Estimated by a model fitted to DFT

When P6222 NbSi2 (10-11) covered by P-3m1 PdTe2 (0001) is calculated with ML-predicted r2SCAN+rVV10, the work of interfacial separation is 1.78 J/m^2. We ran ML-predicted r2SCAN+rVV10 on Im-3m W (100) covered by Pmmn Cu3Sn (021) and found that its work of interfacial separation is 3.8 J/m^2. We ran ML-predicted r2SCAN+rVV10 on Immm Sr2PdO3 (001) covered by I-42d AgGaS2 (110) and found that its work of interfacial separation is 0.69 J/m^2. We ran ML-predicted r2SCAN+rVV10 on P63/mmc Pm (0001) covered by R-3m Bi3Se4 (0001) and found that its work of interfacial separation is 2.66 J/m^2.